Ba3Ti/amorphous alumina interface, interfacial oxygen 2 nm⁻² / ML-DFT (r2SCAN) (remark: a learned potential made the glass) / unrelaxed work of separation: 2.6 J/m²